formula, method, remark, valence offset (film less substrate) [eV]
hexagonal CuScO2(11-20)/cubic ZnGa2O4(110) heterojunction, ML-r2SCAN+rVV10 with HSE06 band edges, -, 2.31
monoclinic Y2Si2O7(010)/hexagonal Li3P(0001) heterojunction, ML-r2SCAN+rVV10 with HSE06 band edges, -, -3.51
"trigonal Nd2O2Se(01-11)/hexagonal CdSe(10-10) heterojunction, lattice match 2", ML-r2SCAN+rVV10 with HSE06 band edges, 4f levels left out, 0.05
trigonal Ho2O2Se(0001)/trigonal MgI2(0001) heterojunction, ML-r2SCAN+rVV10 with HSE06 band edges, 4f levels left out, 2.26